Estimates, from a fitted model

ML-estimated maximum zone-centre phonon frequency [cm^-1]
GdLu3B4O12: 1300
Ho₂In₄CuO₁₀ (P2₁/c): 680
CrSbTi: 290
Bi3ClS4: 300
Sb₄S₅O₂₀: 1200
Fe₅Bi₈As₃S₂₃: 370
Sr₂ZnBr₂O₂: 470
SnBi₆O₁₁: 670
MgLa2HfO6: 710
NdAl₁.₂₂Si₀.₇₈: 390
CrSeBr: 290
ZnCuPt₂O₆: 660
Pb₀.₉Mn₀.₁SnCl₄: 260
Sr₃(PS₄)(PO₄) (P1̄): 1000
Mn₀.₇₅Sr₀.₂₅O₂.₀₁H₀.₀₂: 820
Tb(OLi)3: 650
MoO2Cl2 (Pnma): 1000
Mo₂AlC: 620
BaAs: 210
Ru₄C₃: 730
W₂SO₇: 1100
CdSe0.85Cr0.15: 250
RbCdTeO3F: 710
CsAuSe₂O₈: 920
K₂Mn₃FeO₈: 710
Sr2ZnO3: 590
Er₂Mn₁.₈Ca₀.₂O₇: 710
Li₂SnF₆ (C2/m): 620
Sm₂.₂₅Tm₀.₇₅InN₀.₉₁O₀.₀₅: 340
KMgCO₃F: 1500
CdH₂MoO₅: 2200
VNF2: 960